# Approximate values from a learned model for materials that may not exist

| Crystal | Space group | Method | Δn |
|---|---|---|---|
| H2 O6 Se1 Th1 | Pnma | ML-HSE06 | 0.04 |
| Ag1 Rb1 S1 | Imma | ML-r2SCAN | 0.26 |
| K2 O7 Zn6 | I-4 | ML-HSE06 | 0.01 |
| H3 Ni1 O7 Se1 Tb1 | Pnma | ML-r2SCAN+U and HSE06 | 0.04 |
| O13 Ra1 Zr6 | P-1 | ML-HSE06 | 0.07 |
| Ag2 Nb4 O11 | Cc | ML-HSE06 | 0.09 |
| Be1 Hg3 S4 | P-43m | ML-r2SCAN and r2SCAN+rVV10 | 0.03 |
| Mg3 Se4 Zn1 | P-43m | ML-HSE06 | 0.00 |
| Bi1 Cd3 Nb3 O12 | P6₃/mcm | ML-r2SCAN, of the electrons alone, at long wavelengths | 0.10 |
| F10 Sr1 Ti2 | C2 | ML-HSE06 | 0.03 |
| Ce4 N4 Se1 Te1 | Pmmn | ML-HSE06 | 0.46 |
| Ba7 Bi2 F8 Se6 | C2/m | ML-r2SCAN | 0.59 |
| Ge3 Mg4 O13 Sc2 | C2 | ML-r2SCAN0, of the electrons alone, at long wavelengths | 0.03 |
| LiScW2O8 | P2/c | ML-HSE06 | 0.13 |
| I1 S2 Sb1 Zn1 | Pnma | ML-HSE06 | 0.50 |
| Cl2 H8 Hg1 N4 | C2/m | ML-HSE06 | 0.11 |
| Hg1 K1 S4 | C2/c | ML-r2SCAN+U and HSE06 | 0.34 |
| Cd2 Mg1 O6 Zn3 | P-1 | ML-r2SCAN | 0.03 |
| Ag2 Be1 Ge1 Te4 | P-4 | ML-r2SCANh, of the electrons alone, at long wavelengths | 0.03 |
| Ga2ZrO5 | Pnma | ML-HSE06, on the structure from r2SCAN+U, of the electrons alone, at long wavelengths | 0.06 |
| Ga4 Ge1 Sb2 Te1 | I-42m | ML-r2SCAN and r2SCAN+rVV10 | 0.03 |
| Sr2BiV3O11 | P-1 | ML-r2SCAN | 0.10 |
| Ga3 H6 K1 O14 S2 | R-3m | ML-HSE06 | 0.03 |
| HgLaMgNbO6 | Cm | ML-HSE06 | 0.09 |
| Cd1 Mn1 O3 | R-3 | ML-HSE06 | 0.23 |
| Cs1 Mo2 O8 Sc1 | P-3m1 | ML-r2SCAN+U | 0.06 |
| BaIn2O4 | Fd-3m | ML-r2SCAN, of the electrons alone, at long wavelengths | 0.00 |
| Ba2CaO2Br2 | I4/mmm | ML-r2SCAN+U and HSE06 | 0.02 |
| K4 Mo3 Pd1 S4 Se2 | Cmc2₁ | ML-r2SCAN | 0.97 |
| Rh1 S6 Sc1 Te1 | P-31c | ML-HSE06 | 0.82 |
| Bi1 Br2 I4 Tl3 | C2 | ML-HSE06 | 0.11 |
| Se1 Te3 Ti1 Zn2 | P2₁/m | ML-HSE06 | 0.65 |